amorphous B59Al20Ti11Si10 oxide; ML-r2SCAN+rVV10 (remark: a learned potential made the glass); mass density 2.29 g/cm^3
amorphous indium-selenium (66 at.% In and 34 at.% Se); ML-r2SCAN+rVV10 (remark: a learned potential made the glass); mass density 6.07 g/cm^3
amorphous Hf-La-Sr-O (cation ratio Hf:La:Sr = 43:29:28); ML-r2SCAN+rVV10 (remark: a learned potential made the glass); mass density 6.95 g/cm^3
amorphous germanium-sulfur (56 at.% Ge and 44 at.% S); ML-r2SCAN+rVV10 (remark: a learned potential made the glass); mass density 3.87 g/cm^3
amorphous In-Sn-Zr-Zn-O (cation ratio In:Sn:Zr:Zn = 45:27:18:10); ML-r2SCAN+rVV10 (remark: a learned potential made the glass); mass density 6.42 g/cm^3
amorphous Al-Zr-Hf-O (cation ratio Al:Zr:Hf = 45:35:20); ML-r2SCAN+rVV10 (remark: a learned potential made the glass); mass density 5.55 g/cm^3
amorphous titanium-arsenic-selenium (44 at.% Ti, 28 at.% As and 28 at.% Se); ML-r2SCAN+rVV10 (remark: a learned potential made the glass); mass density 4.83 g/cm^3
amorphous (Te0.84Si0.16)O2; ML-r2SCAN+rVV10 (remark: a learned potential made the glass); mass density 5.18 g/cm^3
amorphous ITZO (Sn:In:Zn = 45:37:18); ML-r2SCAN+rVV10 (remark: a learned potential made the glass); mass density 6.60 g/cm^3
amorphous Al34Si9O32.4N24.5; ML-r2SCAN+rVV10 (remark: a learned potential made the glass); mass density 3.07 g/cm^3
amorphous Ta-doped SiO2 (12 cation % Ta); ML-r2SCAN+rVV10 (remark: a learned potential made the glass); mass density 2.86 g/cm^3
amorphous indium-germanium-antimony-selenium (12 at.% In, 19 at.% Ge, 16 at.% Sb and 53 at.% Se); ML-r2SCAN+rVV10 (remark: a learned potential made the glass); mass density 5.19 g/cm^3
amorphous Si17Bi9S74; ML-r2SCAN+rVV10 (remark: a learned potential made the glass); mass density 2.53 g/cm^3
amorphous Mg-Si-Al-W-O (cation ratio Mg:Si:Al:W = 56:31:9:4); ML-r2SCAN+rVV10 (remark: a learned potential made the glass); mass density 3.17 g/cm^3
amorphous (Ti0.72Zr0.16Hf0.12)O2; ML-r2SCAN+rVV10 (remark: a learned potential made the glass); mass density 4.95 g/cm^3
amorphous calcium-boron (82 at.% Ca and 18 at.% B); ML-r2SCAN (remark: a learned potential made the glass); mass density 2.05 g/cm^3